ML-DFT (r2SCAN) gives La₃Ca₂Rh₃ [Immm] a ħω_p of 2.88 eV.

ML-DFT (r2SCAN) gives Rb2SrThO4 [P-1] a formation energy per atom of -2.80 eV per atom.

ML-r2SCAN+D3 gives amorphous As32Si8Sb60 (remark: a learned potential made the glass) a per-atom formation energy of 0.01 eV per atom.

ML-DFT (r2SCAN) gives Lu₂MnSn₂ [P4/mbm] a formation energy per atom of -0.52 eV per atom.

ML-r2SCAN0 predicts that Ba₂TiO₄ [I4/mmm] has a high-frequency relative permittivity of 4.24.

ML-DFT (r2SCAN) gives ScTi₇Sb₂N₄ [P2/c] a bulk modulus B of 152 GPa.

ML-DFT (r2SCAN) gives BaLaH₅ [Cm] a hole effective mass mp* of 0.74 m_e.

ML-r2SCAN+rVV10 predicts that amorphous Ge17S72Te11 (remark: a learned potential made the glass) has an energy of formation ΔEf of -0.08 eV per atom.

ML-DFT (r2SCAN) gives CdSbO2Br [P21] a hole effective mass mp* of 2.13 m_e.

ML-r2SCAN+rVV10 predicts that C₁₈H₂₆N₄BiO₄ [P-1] has a hole effective mass mp* of 10.5 m_e.

ML-r2SCAN+U predicts that CuMnU₂O₈ [C2/m] has an electron effective mass of 5.1 m_e.

ML-r2SCAN+rVV10 predicts that NbSe₂/h-BN monolayer has an unrelaxed work of separation W_sep of 0.27 J/m².

ML-r2SCAN+rVV10 gives ordered La₂Y₂Ta₀.₅Nb₀.₅Sb₅ [Cmme] a predicted E_gap of 0.00 eV.

ML-hybrid DFT (HSE06) gives P₄O₆S [P2₁/c] a predicted E_gap of 4.58 eV.

ML-DFT (r2SCAN) gives CrRu₃Ir₄ [C2/m] a ħω_p of 5.77 eV.

ML-r2SCAN with HSE06 band edges gives an AuAl₂/Si(001) Schottky contact, with Pt segregation (remark: this method failed a lab check) a Schottky barrier height for electrons of 0.64 eV.